# Approximate values from a learned model (not first-principles results)

Q: What does an ML model of a dielectric-dependent hybrid + spin-orbit coupling give for β-Ga2O3/β-Al1.25Ga0.75O3 on β-Ga2O3(−201) (remark: this method failed a lab check)?
A: The CBO (β-Al₁.₂₅Ga₀.₇₅O₃ relative to β-Ga₂O₃) is 1.0 eV.

Task: estimate the ML model of a dielectric-dependent hybrid + spin-orbit coupling result for a BaSnO₃/YGaₓLu₁₋ₓO₃ (x = 0.25) heterostructure on SrSnO₃(001) (remark: this method failed a lab check).
Answer: CBO (YGa₀.₂₅Lu₀.₇₅O₃ relative to BaSnO₃) 3.5 eV

Task: estimate the ML model of a dielectric-dependent hybrid + spin-orbit coupling result for a β-Ga₂O₃/β-(AlₓGa₁₋ₓ)₂O₃ (x = 0.75) heterostructure on β-Al₀.₂₅In₁.₇₅O₃(001) (remark: this method failed a lab check).
Answer: CBO (β-Al₁.₅Ga₀.₅O₃ relative to β-Ga₂O₃) 1.2 eV

Task: estimate the ML model of a dielectric-dependent hybrid + spin-orbit coupling result for a NaNbO₃/SrₓPb₁₋ₓHfO₃ (x = 0.5) heterostructure on BiScO₃(001) (remark: this method failed a lab check).
Answer: CBO (Sr₀.₅Pb₀.₅HfO₃ relative to NaNbO₃) 1.7 eV